Machine-learning estimates, not calculations

According to ML-predicted r²SCAN+rVV10, rhombohedral MoB$_2$ (10$\bar{1}$4) grown on tetragonal Ta$_2$Si (211) has a work of interfacial separation of 3.96 J m-2. According to ML-predicted r²SCAN+rVV10, cubic MgAl$_2$O$_4$ (100) grown on SnSe (010) [Cmcm] has a work of interfacial separation of 0.61 J m-2. At the ML-predicted r²SCAN+rVV10 level, Pa-3 PtAs2(100) on Fm-3m Xe(100) shows a work of interfacial separation of 0.18 J m-2. At the ML-predicted r²SCAN+rVV10 level, R-3c TeO3(01-12) on Pnma Ca2Ge(001) shows a work of interfacial separation of 4.79 J m-2. At the ML-predicted r²SCAN+rVV10 level, L12 Ni$_3$Si (111) grown on γ-Ni (111) shows a work of interfacial separation of 4.95 J m-2. According to ML-predicted r²SCAN+rVV10, γ-Ni (100) grown on tetragonal CuInS$_2$ (103) (remark: this method failed a lab check: work of separation) has a work of interfacial separation of 2.65 J m-2. According to ML-predicted r²SCAN+rVV10, tetragonal YB$_4$ (001) grown on rhombohedral BaSiF$_6$ (10$\bar{1}$0) (remark: this method failed a lab check: work of separation) has a work of interfacial separation of 0.97 J m-2. According to ML-predicted r²SCAN+rVV10, hexagonal PtSn (10$\bar{1}$0) grown on monoclinic Ni$_3$Sn$_4$ (20$\bar{1}$) has a work of interfacial separation of 1.72 J m-2. At the ML-predicted r²SCAN+rVV10 level, tetragonal ZrSiSe (001) grown on orthorhombic Hf$_3$AlN (001) shows a work of interfacial separation of 1.68 J m-2. According to ML-predicted r²SCAN+rVV10, face-centered cubic Au (100) grown on trigonal Mg$_3$Sb$_2$ (10$\bar{1}$1) (remark: this method failed a lab check: work of separation) has a work of interfacial separation of 1.45 J m-2. At the ML-predicted r²SCAN+rVV10 level, hexagonal close-packed Os (0001) grown on tetragonal LaCuOSe (101) (remark: this method failed a lab check: work of separation) shows a work of interfacial separation of 1.96 J m-2. According to ML-predicted r²SCAN+rVV10, cubic PdCu$_3$ (100) grown on cubic VH$_2$ (111) has a work of interfacial separation of 2.71 J m-2.